Estimated by a model fitted to DFT

film of HfMo2(110) on Zr3Si(100)
functional: ML-estimated r2SCAN+rVV10
ideal work of separation (W_sep): 4.4 J m⁻²

film of PtIn2(111) on Pt(111)
functional: ML-estimated r2SCAN+rVV10
ideal work of separation (W_sep): 2.8 J m⁻²

film of IrP3(100) on Rb2HgO2(001)
functional: ML-estimated r2SCAN+rVV10
ideal work of separation (W_sep): 0.3 J m⁻²

film of B6As(10-11) on MgO(100)
functional: ML-estimated r2SCAN+rVV10
ideal work of separation (W_sep): 0.4 J m⁻²

film of ScS(100) on BiS2(10-1)
functional: ML-estimated r2SCAN+rVV10
remark: this method failed a lab check: work of separation
ideal work of separation (W_sep): 1 J m⁻²

film of SrV2O6(001) on KF(100)
functional: ML-estimated r2SCAN+rVV10
ideal work of separation (W_sep): 0.3 J m⁻²

film of Pt(110) on LiPd(0001)
functional: ML-estimated r2SCAN+rVV10
ideal work of separation (W_sep): 3.8 J m⁻²

Cmcm BaPd(010) on Fm-3m DyH2(110)
functional: ML-estimated r2SCAN+rVV10
ideal work of separation (W_sep): 0.8 J m⁻²

film of InTe(100) on Sr3As4(010)
functional: ML-estimated r2SCAN+rVV10
remark: this method failed a lab check: work of separation
ideal work of separation (W_sep): 0.6 J m⁻²

F-43m CuBr(111)A on P4/nmm LaOF(101)
functional: ML-estimated r2SCAN+rVV10
ideal work of separation (W_sep): 0.7 J m⁻²

P4/nmm PaAs2(001) on Pnma TiB(001)
functional: ML-estimated r2SCAN+rVV10
ideal work of separation (W_sep): 2.3 J m⁻²

P-6m2 LiPd(10-10) on P213 PdGa(100)
functional: ML-estimated r2SCAN+rVV10
ideal work of separation (W_sep): 2.9 J m⁻²

C2/m CoGe(001) on P63/mmc Ti2AlC(0001)
functional: ML-estimated r2SCAN+rVV10
ideal work of separation (W_sep): 4.3 J m⁻²

P63/mmc Mo2GaC(10-10) on Fm-3m AcH2(110)
functional: ML-estimated r2SCAN+rVV10
ideal work of separation (W_sep): 1.5 J m⁻²

film of TiSi2(001) (Fddd) on LuPd(110)
functional: ML-estimated r2SCAN+rVV10
ideal work of separation (W_sep): 2.7 J m⁻²

film of Sr(0001) on SnO(001)
functional: ML-estimated r2SCAN+rVV10
remark: this method failed a lab check: work of separation
ideal work of separation (W_sep): 0.7 J m⁻²